Surrogate-model predictions for real and hypothetical materials (not first-principles results).

compound, symmetry, functional, average electron effective mass [m₀]
Cs₁₄Ga₄O₁₃, "P2₁/c, No. 14", ML-r²SCAN+U, 0.41
ScSiTe₃, "P3̄1m, No. 162", ML-r²SCAN+rVV10, 0.62
RbVCl₆, "C2/m, No. 12", ML-r²SCAN+rVV10, 2.22
CuAlP₂S₆, "C2, No. 5", ML-r²SCAN+rVV10, 0.42
Cs₄Rb₂Ru₃Br₁₂F₆, "P1, No. 1", ML-r2SCAN meta-GGA, 34
CuS2O6F2, P-1, ML-r²SCAN+rVV10, 27.2
YBiAl₂S₆, "Pmn2₁, No. 31", ML-r2SCAN meta-GGA, 1.01
BaNd₂SnO₆, "R3, No. 146", ML-r2SCAN meta-GGA, 0.49
KIn₂₁Ga₇NiF₄₇, "Cc, No. 9", ML-r2SCAN meta-GGA, 2.67
C20H24Mo2N2O8, P-1, ML-r²SCAN+rVV10, 10.2
NaBH₄, "P4₂/nmc, No. 137", ML-r²SCAN+rVV10, 0.70
Na₄Nb₂TlAsSe₁₂, "P2₁2₁2₁, No. 19", ML-r²SCAN+rVV10, 1.72
C₉H₉Cl₃, "P1̄, No. 2", ML-r²SCAN+rVV10, 3.0
SrBe₄S₅, "C2/m, No. 12", ML-r²SCAN+rVV10, 0.52
CaThV2O8, P-1, ML-r2SCAN meta-GGA, 6.2
K2YBiS4, P2/m, ML-r2SCAN meta-GGA, 0.48
CsLiZrSe₃, "P2₁/m, No. 11", ML-r²SCAN+rVV10, 0.89
TlFGeI₆, "P312, No. 149", ML-r²SCAN+rVV10, 0.42
CaYZr₂P₃O₁₄, "Pn3̄, No. 201", ML-r2SCAN meta-GGA, 6.0
KLi₂Sr₂H₇, "P2₁/m, No. 11", ML-r²SCAN+rVV10, 0.82
Bi₃AlSe₆, "Cmc2₁, No. 36", ML-r²SCAN+rVV10, 0.39
In3MoO6, P-1, ML-r²SCAN+U, 0.259
K₃Nb₂Se₁₁, "C2/c, No. 15", ML-r²SCAN+rVV10, 2.9
AcZnGeH, P3m1, ML-r2SCAN meta-GGA, 0.258
CaMnSe₂, "P3m1, No. 156", ML-r2SCAN meta-GGA, 1.29
RbPrF₄, "R3m, No. 160", ML-r2SCAN meta-GGA, 0.80
Na₄GdHf₂IrO₉, "I4̄, No. 82", ML-r2SCAN meta-GGA, 1.09
Fr₃LaSi₃Te₇O₂, "P6₃mc, No. 186", ML-r2SCAN meta-GGA, 0.71
Rb₂ScInSe₄O₁₂, "Pnma, No. 62", ML-r2SCAN meta-GGA, 1.61
Na(H₂O)(OH), "Cmc2₁, No. 36", ML-r²SCAN+rVV10, 0.50
Ba₂SiSe₂Te₂, "P2₁/m, No. 11", ML-r²SCAN+rVV10, 0.68
Al(SeO₃)F, "P2₁/c, No. 14", ML-r2SCAN meta-GGA, 1.88